Estimates from a network trained on simulations for materials that may not exist (not simulated directly).

an ML model of a dielectric-dependent hybrid with spin–orbit coupling run on La0.5Y0.5ScO3/Ba0.5Ca0.5Sn0.75Ti0.25O3 on Sr0.5Pb0.5SnO3(001) (remark: this method failed a lab check) finished: electron barrier from La₀.₅Y₀.₅ScO₃ into Ba₀.₅Ca₀.₅Sn₀.₇₅Ti₀.₂₅O₃ = -1.86 eV
ML-r²SCAN with HSE06 band edges run on Mg2C (Fm-3m), Te on C's site (remark: further charges may be stable) finished: donor level (0/1+) above E_v = 1.53 eV
ML-r²SCAN+rVV10 run on Mn₂CrFe₄Ag₃Os₈ (R-3m) finished: bare plasma frequency ω_pl = 3.15 eV
ML-r2SCAN meta-GGA run on Sr₂La(CO₃)₃F (P2₁/m) finished: ε(0) = 9.3
ML-r2SCAN meta-GGA run on Ba₃Lu₂O₅Te (P4/mmm) finished: optical dielectric constant calculated with r2SCAN = 4.68
ML-HSE06 with spin–orbit coupling run on junction between In₀.₀₆₂₅Al₀.₁₈₇₅Ga₀.₇₅As and AlGaAs (81.25% Al), (001) orientation, at the in-plane lattice constant of GaAs₀.₅Sb₀.₅ (remark: this method failed a lab check) finished: electron barrier from In₀.₀₆₂₅Al₀.₁₈₇₅Ga₀.₇₅As into Al₀.₈₁₂₅Ga₀.₁₈₇₅As = 0.32 eV
ML-r²SCAN+U run on Sr6Mn5O15 (R32) finished: electron effective mass = 8.5 m_e
ML-r²SCAN+rVV10 with HSE06 band edges run on R-3m Sb(0001) on R-3m KErS2(0001) (remark: this method failed a lab check; 4f levels left out) finished: φ_Bn = 2.96 eV
ML-HSE06 hybrid DFT run on K₂Hf(NH₂)₆ (R-3c) finished: clamped-ion dielectric permittivity ε(∞) = 2.78
ML-r²SCAN+rVV10 run on Bi8Sb4TeSO16 (P1) finished: K_0 = 33.1 GPa
ML-r2SCAN meta-GGA run on (112)-oriented NbW₅Mo₂ surface (I4/mmm) finished: E_vac − E_F = 4.28 eV
ML-r2SCAN meta-GGA run on BaCr₃Fe₃Sn₃Ru₇ (P4/mmm) finished: bare plasma frequency ω_pl = 2.41 eV